# Neural-network predictions for known or invented materials

Within ML-r2SCAN+rVV10, Al16S3 (space group R-3m) is found to have a ρ·λ of 14.4 ×10⁻¹⁶ Ω m².
Mg4Si3Zn (space group I4/mmm) was studied in ML-DFT-r2SCAN, where its ρ·λ equals 13.5 ×10⁻¹⁶ Ω m².
Cu7La2O3 (space group P2/m, no. 10) was studied in ML-DFT-r2SCAN, where its ρ·λ equals 24.6 ×10⁻¹⁶ Ω m².
MgFe5 (space group P4/mmm) was studied in ML-DFT-r2SCAN, where its ρ·λ equals 10.3 ×10⁻¹⁶ Ω m².
Within ML-DFT-r2SCAN, Rh4CaSi2 (space group R3m, no. 160) is found to have a ρ·λ of 16.6 ×10⁻¹⁶ Ω m².
Au5Ag6Pd (space group Immm, no. 71) was studied in ML-DFT-r2SCAN, where its ρ·λ equals 11.2 ×10⁻¹⁶ Ω m².
Within ML-r2SCAN+rVV10, MgIn3Bi2 (space group I41/amd) is found to have a ρ·λ of 22.0 ×10⁻¹⁶ Ω m².
Ga6In2Zn2La (space group C2, no. 5) was studied in ML-DFT-r2SCAN, where its ρ·λ equals 17.0 ×10⁻¹⁶ Ω m².